crystal; space group; case; method; remark; result
1L PtSe2 supported on Hf(0001); -; -; ML-r2SCAN+rVV10; -; unrelaxed work of separation 3.02 J/m²
C2H6Cd3I6N2O2; Pnnm; (110)-oriented surface, from the bulk band edges; ML-HSE06; -; ionization potential 6.62 eV
SrCd2O3; Cmc21; -; ML-r²SCAN; without LO-TO splitting; top optical phonon 501 cm⁻¹
CaPtIn4; Pmma; neutral calcium monovacancy (VCa), Ca-rich; ML-r²SCAN; -; defect formation energy 2.08 eV
Ba6Zr3Zn4Mo6O34; P21; -; ML-r²SCAN; -; electronic permittivity 3.99
LuTaO4; I41/a; Zr on Lu's site; ML-HSE06; further charges may be stable; transition level above valence band (+1/0) 5.15 eV
ScCdCuPd2; Pm; -; ML-r²SCAN; -; bulk modulus 126 GPa
B-terminated ScB2(0001)–Ag(111) interface; -; -; ML-r2SCAN+rVV10; this method failed a lab check; work of separation 2.90 J/m²
FeMoO3; P63/mmc; -; ML-r2SCAN+U; without LO-TO splitting; top optical phonon 693 cm⁻¹
Li7PS2; R-3; temperature: 300; ML-r2SCAN+rVV10; -; mean lattice thermal conductivity with one isotope of each element at 300 K by the Boltzmann equation in r2SCAN 2.98 W/(m K)
Zr4Ti3V6Pd24; P1; -; ML-r²SCAN; -; resistivity at 300 K 76 μΩ cm
Ag2HgSnSe3Te; P-1; -; ML-r2SCAN+rVV10; -; mean electron mass 0.079 electron masses
Sc2CuAu3; P4mm; (001)-oriented surface; ML-r²SCAN; -; work function 4.74 eV
Eu6ReBiO14; R-3; neutral oxygen monovacancy (VO), O-rich; ML-r²SCAN; -; defect formation energy 2.32 eV
NaYSn2Se4; P2/m; -; ML-r2SCAN+rVV10; -; energy of formation -1.18 eV per atom
ScNi2Al2; I4/mmm; -; ML-r²SCAN; -; resistivity at 300 K 14.8 μΩ cm
non-crystalline zinc indium oxide (In/(Zn+In) = 0.19); -; -; ML-r2SCAN+rVV10; a learned potential made the glass; density 5.87 g/cm³
PbSnO3–CaSnO3 heterointerface on BiAl0.25Sc0.75O3(001); -; -; an ML model of a dielectric-dependent hybrid + spin-orbit coupling; this method failed a lab check; electron barrier from the first layer into the second 0.49 eV
IrPtBi6; C2/m; (001)-oriented surface; ML-r2SCAN+rVV10; -; surface energy 0.69 J/m²
YMg5Ag2; Immm; -; ML-r²SCAN; -; energy of formation -0.14 eV per atom
NaGaGeS4; I-4; -; ML-HSE06, on the structure from r2SCAN+rVV10; -; electronic permittivity in HSE06 4.40
HfN(100)/Sr3Ti2O7(001); -; -; ML-r2SCAN+rVV10 with HSE06 band edges; this method failed a lab check; electron barrier -0.04 eV
1L MoSe2 supported on ZrSiTe; -; -; ML-r2SCAN+rVV10 with HSE06 band edges; this method failed a lab check; electron barrier 1.16 eV
Mg3Pt4As7; C2/m; -; ML-r²SCAN; -; energy of formation -0.52 eV per atom